# ML estimates for possibly hypothetical materials

1. rhombohedral BaSiF6(10-10) grown on HfO2(001) [Pbca], coincidence cell 3: ML-r2SCAN+rVV10 (remark: this method failed a lab check) work of interfacial separation 0.8 J/m2
2. Ru (Pm-3n), dilute Sc solute: ML-r2SCAN ΔH_sol (elemental solute reference) -0.5 eV
3. glassy 28.4La2O3-50.7SiO2-20.9Al2O3 (mol%): ML-r2SCAN+rVV10 (remark: a learned potential made the glass) mass per unit volume 4.3 g/cm^3
4. Pd(111) on TaSi2(10−11) (C40 structure): ML-r2SCAN+rVV10 (remark: this method failed a lab check) work of separation (WoS) 4.4 J/m2
5. Tl22H28CuZr2O10 (No. 2): ML-HSE06 predicted energy gap 0.7 eV
6. glassy 83.7CaO-16.3La2O3 (mol%): ML-r2SCAN (remark: a learned potential made the glass) ε(0) 17
7. ordered Mg0.5Zn0.5S (No. 115), antisite sulfur on the zinc sublattice (S_Zn): ML-HSE06 (remark: further charges may be stable) acceptor ionization energy (0/-1) 2.1 eV
8. amorphous Y52Mg28N20 at 3.355 g/cm³: ML-r2SCAN+rVV10 (remark: a learned potential made the glass) Young's modulus E 121 GPa